Estimates, from a fitted model

Columns: ML-estimated hardness [HV]; ML-estimated modulus of compression [GPa]; ML-estimated melting point [K]; ML-estimated thermal conductivity [W/(m K)]; ML-estimated average volume per atom [Å³]
PrAl₈Si₀.₉Pt₄.₁ 872 140 1741 18.2 16.51
PdNbMoAs 553 190 1674 6.2 15.41
Sc₂SeO₆ (P321) 686 160 1697 6.0 11.41
HfFe2Al 905 170 1762 14.5 13.87
CsAl₂Ag₃Se₅ 165 32 1131 0.270 26.4
MnN₂ 790 100 1170 15.5 10.95
InAgSnSe₄ 183 30 997 0.86 27.4
LiFeSe₂ 117 33 1049 4.44 21.6
Y₂AlB₂ 821 100 1709 20.2 16.73
Ti₀.₈Zr₀.₂B₂ 2601 240 3328 94 8.90
Cu3ZnSe3 140 65 1101 3.57 19.09
Te₇Ni₁₀ 281 80 1200 15.4 17.48
Si₂Nb₂Sb 796 150 1930 16.8 17.16
Ni₃Ge₄ 512 140 1049 28.8 14.13
BaDyCuS3 290 58 1604 1.29 23.0
Ge0.137Bi1.233Sb0.55Pt 471 110 1045 1.78 23.9